GeTeS glass (atomic ratio Ge:Te:S = 4:76:20); ML-r2SCAN with HSE06's shift (remark: a learned potential made the glass; this method failed a lab check); estimated Tauc gap: 0.57 eV
amorphous Al60Ni25Ca15 oxynitride with 39% N; ML-r2SCAN with HSE06's shift (remark: a learned potential made the glass; this method failed a lab check); estimated Tauc gap: 3.61 eV
Si35.8Sc1.1O42.9N20.2 glass; ML-r2SCAN with HSE06's shift (remark: a learned potential made the glass; this method failed a lab check); estimated Tauc gap: 5.09 eV
amorphous In80Al20 oxynitride with 42% N; ML-r2SCAN with HSE06's shift (remark: a learned potential made the glass; this method failed a lab check); estimated Tauc gap: 1.87 eV
amorphous Sb49Ge11S40; ML-r2SCAN with HSE06's shift (remark: a learned potential made the glass; this method failed a lab check); estimated Tauc gap: 0.61 eV
GaGeCTe glass (atomic ratio Ga:Ge:C:Te = 6:28:16:50); ML-r2SCAN with HSE06's shift (remark: a learned potential made the glass; this method failed a lab check); estimated Tauc gap: 0.73 eV
Ti21.2Hf7.2Ta4.2O67.4 glass; ML-r2SCAN with HSE06's shift (remark: a learned potential made the glass; this method failed a lab check); estimated Tauc gap: 4.13 eV
Sn21Ca10.7Te5.2O63.1 glass; ML-r2SCAN with HSE06's shift (remark: a learned potential made the glass; this method failed a lab check); estimated Tauc gap: 3.08 eV
Hf27Pb9.5O63.5 glass; ML-r2SCAN with HSE06's shift (remark: a learned potential made the glass; this method failed a lab check); estimated Tauc gap: 3.83 eV
AsTeS glass (atomic ratio As:Te:S = 8:78:14); ML-r2SCAN with HSE06's shift (remark: a learned potential made the glass; this method failed a lab check); estimated Tauc gap: 0.55 eV
Hf33.1Na4.1O52.2N10.7 glass; ML-r2SCAN with HSE06's shift (remark: a learned potential made the glass; this method failed a lab check); estimated Tauc gap: 4.08 eV
GeAsSe glass (atomic ratio Ge:As:Se = 15:12:73); ML-r2SCAN with HSE06's shift (remark: a learned potential made the glass; this method failed a lab check); estimated Tauc gap: 1.71 eV
amorphous Si58Zr25Be17 oxide; ML-r2SCAN with HSE06's shift (remark: a learned potential made the glass; this method failed a lab check); estimated Tauc gap: 5.83 eV
amorphous Zr57La23Ti20 oxide; ML-r2SCAN with HSE06's shift (remark: a learned potential made the glass; this method failed a lab check); estimated Tauc gap: 4.56 eV
Al32.2Mg10.9B4.3O26.9N25.8 glass; ML-r2SCAN with HSE06's shift (remark: a learned potential made the glass; this method failed a lab check); estimated Tauc gap: 4.08 eV
Hf27.3Ta5.2O67.5 glass; ML-r2SCAN with HSE06's shift (remark: a learned potential made the glass; this method failed a lab check); estimated Tauc gap: 5.04 eV
Al21.3Ta11.7Si3.7O52.5N10.8 glass; ML-r2SCAN with HSE06's shift (remark: a learned potential made the glass; this method failed a lab check); estimated Tauc gap: 4.21 eV
Al25.7B12.6Nb1.2O60.5 glass; ML-r2SCAN with HSE06's shift (remark: a learned potential made the glass; this method failed a lab check); estimated Tauc gap: 4.76 eV
Al22.3Si11.4Zr8.4O27.8N30.1 glass; ML-r2SCAN with HSE06's shift (remark: a learned potential made the glass; this method failed a lab check); estimated Tauc gap: 3.81 eV
Al22.3Sr11.6B9O54.3N2.9 glass; ML-r2SCAN with HSE06's shift (remark: a learned potential made the glass; this method failed a lab check); estimated Tauc gap: 5.39 eV
Hf30.1Si9.5O22.3N38 glass; ML-r2SCAN with HSE06's shift (remark: a learned potential made the glass; this method failed a lab check); estimated Tauc gap: 3.32 eV
GeSbS glass (atomic ratio Ge:Sb:S = 32:9:59); ML-r2SCAN with HSE06's shift (remark: a learned potential made the glass; this method failed a lab check); estimated Tauc gap: 1.73 eV
Ta16.4Lu10La7O66.6 glass; ML-r2SCAN with HSE06's shift (remark: a learned potential made the glass; this method failed a lab check); estimated Tauc gap: 4.98 eV
amorphous Ta93B7 oxynitride with 71% N; ML-r2SCAN with HSE06's shift (remark: a learned potential made the glass; this method failed a lab check); estimated Tauc gap: 3.00 eV
Al14.7Hf11.7Bi11.3O62.3 glass; ML-r2SCAN with HSE06's shift (remark: a learned potential made the glass; this method failed a lab check); estimated Tauc gap: 3.93 eV
GeSbSe glass (atomic ratio Ge:Sb:Se = 7:2:91); ML-r2SCAN with HSE06's shift (remark: a learned potential made the glass; this method failed a lab check); estimated Tauc gap: 1.51 eV
Si20.7Al10.2Y6.8O52.9N9.3 glass; ML-r2SCAN with HSE06's shift (remark: a learned potential made the glass; this method failed a lab check); estimated Tauc gap: 5.53 eV
GaGeSe glass (atomic ratio Ga:Ge:Se = 14:9:77); ML-r2SCAN with HSE06's shift (remark: a learned potential made the glass; this method failed a lab check); estimated Tauc gap: 1.47 eV
Hf21.5Sr7.1In5.9Lu2.6O62.9 glass; ML-r2SCAN with HSE06's shift (remark: a learned potential made the glass; this method failed a lab check); estimated Tauc gap: 4.76 eV
amorphous Fe92La6Al2 oxide; ML-r2SCAN with HSE06's shift (remark: a learned potential made the glass; this method failed a lab check); estimated Tauc gap: 3.87 eV
La26.4Te7.9Ti3.4O62.3 glass; ML-r2SCAN with HSE06's shift (remark: a learned potential made the glass; this method failed a lab check); estimated Tauc gap: 3.95 eV
amorphous Al72P17Ba11 oxide; ML-r2SCAN with HSE06's shift (remark: a learned potential made the glass; this method failed a lab check); estimated Tauc gap: 6.20 eV